These calculated values have been blurred a little, so none is exact.

Our approximate DFT-HSE06 estimate of the E_mig for 3D diffusion for Ge migration by the interstitial mechanism in C (Fd-3m, diamond-cubic, charge +2) is about 4.87 eV.
Approximate DFT-r2SCAN puts the E_mig for 3D diffusion for H hopping between interstitial positions in NiSi2 (nickel silicide) (Fm-3m, fluorite-type) (remark: The final single points moved r2SCAN's barrier by +0.24 eV, so it depends on the k-points, or on which electronic state a run finds) at 0.8 eV.
Checked the approximate DFT-r2SCAN E_mig for 3D diffusion for W hopping between interstitial positions in SiGe (F-43m, ordered zinc-blende, net charge 0) (remark: At the highest saddle the closed shell isn't the lowest electronic state; If the spin changes on the way, to 2 unpaired electrons, the barrier in r2SCAN could be as low as 2.16 eV; If the spin changes on the way, to 2 unpaired electrons, the barrier in HSE06 could be as low as 2.18 eV; If the spin changes on the way, to 4 unpaired electrons, the barrier in r2SCAN in the smaller cell could be as low as 2.20 eV) and got 2.45 eV.
Applied to Sb hopping between interstitial positions in BAs (F-43m, zinc-blende, singly positive), approximate DFT-r2SCAN gives the E_mig for 3D diffusion as about 3.58 eV.
For a system consisting of Ti hopping between interstitial positions in GaN (gallium nitride) (P6_3mc, wurtzite, doubly positive, unpaired electrons: 2) (remark: If the spin changes on the way, to 0 unpaired electrons, the barrier in r2SCAN could be as low as 1.26 eV; If the spin changes on the way, to 0 unpaired electrons, the barrier in HSE06 could be as low as 1.52 eV), the approximate DFT-r2SCAN migration energy for two-dimensional diffusion in the (0 0 1) plane is 1.8 eV.
Note that the approximate DFT-r2SCAN E_mig for 3D diffusion for vacancy-assisted diffusion of substitutional Ni on Ti sites in TiN (titanium nitride) (Fm-3m, rock-salt) is about 3.0 eV.
Next is vanadium hopping between interstitial positions in InP (indium phosphide) (F-43m, zinc-blende, doubly positive, unpaired electrons: 3), where approximate DFT-r2SCAN puts the E_mig for 3D diffusion at about 1.23 eV.
Here the E_mig for 3D diffusion for vacancy-assisted diffusion of substitutional La on Al sites in Al2O3 (aluminum oxide) (R-3c, corundum, triply negative) (remark: The lowest form has the vacancy as far from the guest as the definition allows, so they may repel, and be kept together only by the definition) is given by approximate DFT-r2SCAN as 2.76 eV.
For Ti hopping between interstitial positions in LiTaO3 (lithium tantalum oxide) (R3c, rhombohedral, net charge +4), the approximate DFT-r2SCAN E_mig for 3D diffusion is about 3.6 eV.
Using approximate DFT-r2SCAN, we find that the E_mig for 3D diffusion for He migration by the interstitial mechanism in Au (Fm-3m, fcc) (remark: The final single points moved r2SCAN's barrier by -0.08 eV, so it depends on the k-points, or on which electronic state a run finds) is about 0.4 eV.
Evaluating the migration barrier Em in the [0 1 0] direction for vacancy-assisted diffusion of substitutional C on O sites in ZrO2 (zirconium oxide) (P2_1/c, monoclinic, net charge 0) with approximate DFT-HSE06 gives about 2.4 eV.
The entry for Pt migration by the interstitial mechanism in ZnTe (F-43m, zinc-blende, charge 0) records the approximate DFT-HSE06 E_mig for 3D diffusion as about 0.75 eV.
